# Output of a DFT surrogate for real and hypothetical materials

| compound | symmetry | theory | states at Fermi level [per eV per atom] |
|---|---|---|---|
| Rb3Bi4 | R-3m | ML-r²SCAN+rVV10 | 0.356 |
| ZrGaAgTe₄ | P4/nmm, tetragonal | ML-r²SCAN+rVV10 | 0.138 |